amorphous 80.2SiO2·19.8Y2O3 by ML-r2SCAN meta-GGA (remark: a learned potential made the glass) → estimated gap with tail states 4.72 eV
Ba0.5Pb0.5TiO3/KTa0.5Sb0.5O3 on SrTiO3(001) by an ML model of a dielectric-dependent hybrid+SOC (remark: this method failed a lab check) → hole barrier from the first layer into the second 1.62 eV
Sr(001)/PtSi(111) (MnP type) interface by ML-r2SCAN+rVV10 (remark: this method failed a lab check) → work of separation 2.21 J/m²
orthorhombic CoGa2Y (Cmmm) by ML-r2SCAN meta-GGA → formation energy -0.51 eV/atom
Co51Mn37B12 amorphous alloy by ML-r2SCAN meta-GGA (remark: a learned potential made the glass) → formation energy 0.03 eV/atom
orthorhombic Ba2LaLuSe5 (Cmc21) by ML-r2SCAN+rVV10 → hole mass 1.01 m_e
interface of GaAs1−xPx (x = 0.25) with AlAs, strained to GaP0.625Sb0.375 (001) by ML-HSE06+SOC (remark: this method failed a lab check) → electron barrier from the first layer into the second 0.01 eV
hexagonal Cs7K7O9Pb (P63mc) by an ML model of an optimally tuned hybrid with spin-orbit coupling → estimated band gap 3.65 eV
tetragonal AgInNi2 (P4mm) by ML-r2SCAN meta-GGA → estimated band gap 0.00 eV
orthorhombic AlCo2Y (Pmma) by ML-r2SCAN meta-GGA → formation energy -0.30 eV/atom
MnSb(10-10)/triclinic HfZrO4(101) [baddeleyite (-101)] by ML-r2SCAN+rVV10 with HSE06 band edges (remark: this method failed a lab check) → electron barrier 1.72 eV
Li13I17 (Fmm2) by ML-r2SCAN meta-GGA → estimated band gap 1.80 eV
tetragonal MgO5SiSn (P-42m) by ML-r2SCAN+rVV10 → formation energy -2.53 eV/atom
cubic FeZn3 (Pm-3m) by ML-r2SCAN meta-GGA → phonon-limited resistivity at 300 K 14.8 μΩ cm
monoclinic Cs3O12Sb2Ta3 (C2/c) by ML-r2SCAN meta-GGA → shear modulus 21.3 GPa
a-Ga12Si26Te32Se30 by ML-r2SCAN+rVV10 (remark: a learned potential made the glass) → density 4.14 g/cm³
Zr2Sc2Mn3Re3Ge8 (Pmc21) by ML-DFT (PBEsol) → shear modulus 90 GPa
Au (Fm-3m), dilute S solute by ML-r2SCAN meta-GGA → heat of solution from its element 1.44 eV
tetragonal Be2GeN4Si (I-42m) by ML-r2SCAN meta-GGA → electronic permittivity by r2SCAN 4.67
β-AlGaO3/β-Ga2O3 on β-In0.25Ga1.75O3(−201) by an ML model of a dielectric-dependent hybrid+SOC (remark: this method failed a lab check) → hole barrier from the first layer into the second -0.15 eV
cubic Ca2H6Ru (Fm-3m) by ML-r2SCAN meta-GGA → estimated band gap 2.85 eV
VNi3 on CdTe(001) by ML-r2SCAN with HSE06 band edges (remark: this method failed a lab check) → electron barrier 0.50 eV
bilayer TiCl3 (group 151) by ML-r2SCAN+rVV10 (remark: this method failed a lab check) → work of separation 0.187 J/m²
monoclinic Ag3Ba3Mg (C2/m) by ML-r2SCAN meta-GGA → shear modulus 9.4 GPa
(110) tetragonal Ba2NpS6 surface (P42/nmc) by ML-RPBE → adsorption energy of C by RPBE 4.15 eV
orthorhombic P (Cmce), dilute Sc solute by ML-r2SCAN+rVV10 → heat of solution from its element -1.42 eV
glassy SiSrOxNy (Si:Sr = 95:5, O:N = 86:14) by ML-r2SCAN with HSE06's shift (remark: a learned potential made the glass; this method failed a lab check) → estimated Tauc gap 6.05 eV
rhombohedral S6Ta2YZr (R3) by ML-HSE06 hybrid DFT → estimated band gap 0.06 eV
monoclinic GaRuSr (C2/m) by ML-r2SCAN meta-GGA → phonon-limited resistivity at 300 K 55 μΩ cm
Fr2AgScF6 (Fm-3m) by ML-r2SCAN meta-GGA → mean electron effective mass 0.50 m_e
(100) cubic NiPbTi surface (F-43m) by ML-r2SCAN meta-GGA → surface energy 1.72 J/m2
trigonal AlF3 (P-3c1) by ML-r2SCAN meta-GGA → hole mass 6.8 m_e